Learned estimates of DFT results for materials that may not exist (not calculations)

When Sn₂Pt₉Sc (P4/mmm) is calculated with ML-r2SCAN, the formation energy per atom is -0.6 eV/atom.
When NbCu₂LiS₄ (P3₁) (temperature: 300) is calculated with ML-r2SCAN, the isotopically pure average lattice thermal conductivity at 300 K (r2SCAN, BTE) is 2.7 W/(m K).